# Properties predicted by machine learning for possibly hypothetical materials

## amorphous Mg₈Te₉₂ (at.%)
ML-r2SCAN+rVV10 results
remark: a learned potential made the glass
Young's modulus of elasticity: 20.5 GPa

## amorphous SiO₂–ZrO₂–In₂O₃ (76.7 mol% SiO₂, 19.7 mol% ZrO₂, 3.6 mol% In₂O₃)
ML-r2SCAN with HSE06's shift results
remark: a learned potential made the glass; this method failed a lab check
predicted Tauc-plot optical bandgap: 5.82 eV

## KH2AsO4 (P21/c)
ML-r²SCAN results
effective mass of electrons: 0.56 m_e

## BiSbO2S (Pnma)
ML-r²SCAN results
shear modulus of elasticity: 22.4 GPa